{"compound": "cubic TiCoRhAl", "space_group": "F-43m", "method": "ML-r2SCAN meta-GGA", "average interband dielectric loss factor ε″ over the 800–2500 nm band": 19.8}
{"compound": "orthorhombic SrInSnGeF4", "space_group": "Cmmm", "method": "ML-r2SCAN+rVV10", "average interband dielectric loss factor ε″ over the 800–2500 nm band": 4.8}
{"compound": "cubic AgCr4S8", "space_group": "F-43m", "method": "ML-r2SCAN meta-GGA", "average interband dielectric loss factor ε″ over the 800–2500 nm band": 13.0}
{"compound": "hexagonal V8Pt8CN3", "space_group": "P-6m2", "method": "ML-r2SCAN meta-GGA", "average interband dielectric loss factor ε″ over the 800–2500 nm band": 50.4}
{"compound": "Ti5TaRu4", "space_group": "P4/mmm", "method": "ML-r2SCAN meta-GGA", "average interband dielectric loss factor ε″ over the 800–2500 nm band": 29.6}
{"compound": "orthorhombic Sr3RhPd", "space_group": "Fmmm", "method": "ML-r2SCAN meta-GGA", "average interband dielectric loss factor ε″ over the 800–2500 nm band": 19.3}
{"compound": "triclinic YCuSi8Ir2Ru7", "space_group": "P1", "method": "ML-r2SCAN meta-GGA", "average interband dielectric loss factor ε″ over the 800–2500 nm band": 21.7}
{"compound": "tetragonal Ba2Pd3ZnGe4", "space_group": "P-4m2", "method": "ML-r2SCAN meta-GGA", "average interband dielectric loss factor ε″ over the 800–2500 nm band": 30.6}